# Learned estimates of DFT results (not simulated directly)

With ML-r2SCAN, we obtain for Sn5Al10B6Sb4O35 (R32) (at 300 K) a lattice thermal conductivity κ_pure of isotopically pure material of 5.2 W/(m·K).

Calculations on Be3CaO4 (Cm) with ML-r2SCAN+rVV10 yield a direction-averaged phonon thermal conductivity of the isotopically pure crystal at 300 K from the Boltzmann transport equation with r2SCAN of 12.1 W/(m·K).

With ML-r2SCAN+U, we obtain for C2O3 (Pbcn) (at 300 K) a lattice thermal conductivity κ_pure of isotopically pure material of 8.2 W/(m·K).

With ML-r2SCAN, we obtain for K2RbTl3Ge3O9 (Imm2) a direction-averaged phonon thermal conductivity of the isotopically pure crystal at 300 K from the Boltzmann transport equation with r2SCAN of 0.65 W/(m·K).

Calculations on AlCoGd3S7 (P6_3) (at 300 K) with ML-r2SCAN yield a lattice thermal conductivity κ_pure of isotopically pure material of 1.38 W/(m·K).

With ML-r2SCAN, we obtain for Mg2Cd2TeSe3 (C2) a direction-averaged phonon thermal conductivity of the isotopically pure crystal at 300 K from the Boltzmann transport equation with r2SCAN of 4.8 W/(m·K).

With ML-r2SCAN+rVV10, we obtain for Be4GeTe5 (P3m1) (temperature: 300) a direction-averaged phonon thermal conductivity of the isotopically pure crystal at 300 K from the Boltzmann transport equation with r2SCAN of 15.2 W/(m·K).

Calculations on VAgRb2O4 (Fddd) (at 300 K) with ML-r2SCAN+rVV10 yield a lattice thermal conductivity κ_pure of isotopically pure material of 0.73 W/(m·K).

With ML-r2SCAN+rVV10, we obtain for MgAl2SnAs4 (I-4) (temperature: 300) a direction-averaged phonon thermal conductivity of the isotopically pure crystal at 300 K from the Boltzmann transport equation with r2SCAN of 20.9 W/(m·K).

With ML-r2SCAN+rVV10, we obtain for Na7Sr4Pu2Cr4SiS16 (P222) (temperature: 300) a direction-averaged phonon thermal conductivity of the isotopically pure crystal at 300 K from the Boltzmann transport equation with r2SCAN of 1.37 W/(m·K).

With ML-r2SCAN, we obtain for PdSr2N2 (I4/mmm) a direction-averaged phonon thermal conductivity of the isotopically pure crystal at 300 K from the Boltzmann transport equation with r2SCAN of 8.0 W/(m·K).

With ML-r2SCAN+rVV10, we obtain for AlLaBa2S5 (Cmc2_1) (at 300 K) a lattice thermal conductivity κ_pure of isotopically pure material of 2.12 W/(m·K).